Within ML-r2SCAN+rVV10, non-crystalline Si-doped MgO (4 cation % Si) (remark: a learned potential made the glass) is found to have a volumetric mass density of 2.92 g/cm3.
Within ML-r2SCAN+rVV10, C7H6AgNO2 (Pna21) is found to have an enthalpy of formation of -0.19 eV atom⁻¹.
Within ML-r2SCAN+rVV10 with HSE06 band edges, R-3m RbTmO2 (10-14) on P-3m1 lanthanum oxide (0001) (remark: 4f levels left out) is found to have a VBO (film relative to the substrate) of 0.18 eV.
Within ML-r2SCAN+rVV10, the (11-1) facet of sodium tetraiodoindate (NaInI4) (P21/c) is found to have a specific surface energy of 0.15 J m⁻².
Within ML-r2SCAN, Zr3Ni12Al (P4/mmm) is found to have an enthalpy of formation of -0.42 eV atom⁻¹.
Within an ML model of a learned potential, glassy Ge0.07As0.37Se0.56 is found to have a volumetric mass density of 4.18 g/cm3.
sodium (110) in contact with potassium magnesium fluoride (110) (cubic perovskite type) was studied in ML-r2SCAN+rVV10 with HSE06 band edges, where its ΦBn equals 1.96 eV.
the lead titanate–silver antimonate heterointerface, (001) orientation, at the in-plane lattice constant of SrSnO3 was studied in an ML model of a dielectric-dependent hybrid+SOC (remark: this method failed a lab check), where its VBO (first layer relative to the second layer) equals 0.45 eV.
Ti in dilute solid solution in fcc platinum was studied in ML-r2SCAN, where its E_sol relative to the pure solute element equals -4.15 eV.
NaAgZrSe3 (P1) (temperature: 300) was studied in ML-r2SCAN, where its κL (avg., isotopically pure, 300 K, r2SCAN-BTE) equals 0.71 W/(m K).
glassy Al0.09Ge0.3Se0.61 was studied in ML-r2SCAN+D3 (remark: a learned potential made the glass), where its estimated bandgap without tail states equals 1.75 eV.
The (30-1) facet of Dy2Ir2Be (C2/c) was studied in ML-r2SCAN, where its vacuum work function equals 3.53 eV.
Within ML-r2SCAN+rVV10 with HSE06 band edges, cadmium (0001) in contact with alumina (0001) (corundum structure) is found to have a ΦBn of 4.86 eV.
Te in dilute solid solution in bismuth (Bi) (R-3m) was studied in ML-r2SCAN+rVV10, where its E_sol relative to the pure solute element equals -0.10 eV.
A neutral vacant C site in Ga5C4 (P63/mmc) (C-rich limit) was studied in ML-r2SCAN, where its E_form equals 0.37 eV.
Within ML-HSE06, RbNaCdO2 (C2/m) is found to have an estimated Eg of 2.35 eV.
Within ML-r2SCAN, the (20-1) facet of YAu3O6 (C2/c) is found to have a specific surface energy of 0.93 J m⁻².
Zn3WO6 (R-3) (T = 300 K) was studied in ML-r2SCAN, where its κ_lat without phonon-isotope scattering equals 2.04 W/(m K).
Within ML-r2SCAN, the (001) facet of Mn3Te4 (C2/m) is found to have a vacuum work function of 5.10 eV.
amorphous Ca59Ni27Mo9W5 was studied in ML-r2SCAN (remark: a learned potential made the glass; the modulus is about 15% above a fully relaxed glass's), where its tensile modulus equals 26.8 GPa.
Ni3As5Te (P2/m) was studied in ML-r2SCAN, where its plasma energy ħω_p equals 3.81 eV.
LiMgPdSb (F-43m) was studied in ML-r2SCAN, where its bulk resistivity at room temperature equals 39.4 uOhm cm.
Within ML-r2SCAN, the (100) facet of Mo2HfSn2 (C2/m) is found to have a vacuum work function of 4.47 eV.
Within ML-r2SCAN, glassy aluminum silicon oxynitride (Si/(Al+Si) = 0.48, N/(N+O) = 0.06) (remark: a learned potential made the glass) is found to have a ΔEf of -2.87 eV atom⁻¹.